Estimated by a model fitted to DFT

Al(001)/Na2O(111) by ML-r2SCAN+rVV10 (remark: this method failed a lab check: a work of adhesion's change between two substrates) → ideal work of separation (W_sep) 0.43 J m-2
Fm-3m Au(100) on Fd-3m ZnRh2O4(110) by ML-r2SCAN+rVV10 (remark: this method failed a lab check: work of separation) → separation work 1.93 J m-2
P4/mmm TiAl(001)/P6_3/mmc Mg(0001) junction by ML-r2SCAN+rVV10 → separation work 2.7 J m-2
F-43m ZnSe(100)/Fm-3m BaTe(100) junction by ML-r2SCAN+rVV10 → separation work 0.57 J m-2
I4/mmm WSi2(101)/C2/c Ba2ZnO3(001) junction by ML-r2SCAN+rVV10 (remark: this method failed a lab check: work of separation) → separation work 1.34 J m-2
P2_1/m HfTe3(001)/P6_3/mmc AuSn(0001) junction by ML-r2SCAN+rVV10 → separation work 0.81 J m-2
R-3m NaErS2(0001)/R-3m RbHoS2(0001) junction by ML-r2SCAN+rVV10 → separation work 1.2 J m-2
Ca(001)/Sr-ended SrZrO3(101) by ML-r2SCAN+rVV10 (remark: this method failed a lab check: a work of adhesion's change between two substrates) → ideal work of separation (W_sep) 0.63 J m-2
I4/mcm TiSb2(112)/Fm-3m Al(111) junction by ML-r2SCAN+rVV10 → separation work 1.62 J m-2
Pm-3m NbO(100)/P-42m AgIn5Se8(001) junction by ML-r2SCAN+rVV10 (remark: this method failed a lab check: work of separation) → separation work 2.33 J m-2
Fd-3m ZrW2(111) on Cmcm NiB(010) by ML-r2SCAN+rVV10 → separation work 4.38 J m-2
R-3 MgPSe3(0001)/P6_3/mmc ScAl3C3(0001) junction by ML-r2SCAN+rVV10 → separation work 1.29 J m-2